formula  space group  system  theory  result
Mn5Zr3Ti2O15  Cm  -  ML-r2SCAN shifted to the HSE06 gap  refractive index at long wavelengths 2.10
hexagonal Ga2 V1  P6$_{3}$/mmc  -  ML-r²SCAN  elastic constant (C12) 65 GPa
rhombohedral Bi3 O13 Pb4 Zr1  R3m  -  ML-r²SCAN  unscreened plasma energy of free electrons 1.52 eV
HfZrO4  I41/amd  at 300 K  ML-r²SCAN  lattice thermal conductivity (c) 4.7 W/(m K)
rhombohedral C3 Ca2 K2 O9  R3  -  ML-r²SCAN  r2SCAN gap without the coupling 5.53 eV
hexagonal Al1 Lu1 Mn1  P$\bar{6}$2m  -  ML-r²SCAN  hydrostatic bulk modulus 76 GPa
tetragonal La2 Ni4 P3 Si1  P4mm  -  ML-r²SCAN  elastic constant (C13) 90 GPa
rhombohedral F6 Ga1 Pu1  R$\bar{3}$m  -  ML-r2SCAN shifted to the HSE06 gap  onset of direct absorption at 1 per μm 4.14 eV
tetragonal N3 Sc3 Sn10 Ti15 Zn2  P4/mmm  -  ML-r²SCAN  estimated band gap with spin-orbit coupling 0.00 eV
VRh6Zn5  Cmmm  -  ML-r²SCAN  elastic constant (C12) 110 GPa
hexagonal Cu2 Hf3 Mg3 Pd1  P$\bar{6}$2m  -  ML-r²SCAN  lowest plasmon 13.8 eV
trigonal Rh12 Si7 Zr2  P$\bar{3}$  -  ML-r²SCAN  interband ε2 (0.5 eV) 55